V6Ge3Se4S8 in P-4m2 by ML-HSE06 with spin-orbit coupling where it matters, averaged at 300 K, over all directions → avg. m_h* at the HSE06 level 2.45 m_e
LiCaSb in Pnma by ML-r2SCAN+rVV10 → effective mass of holes 0.307 m_e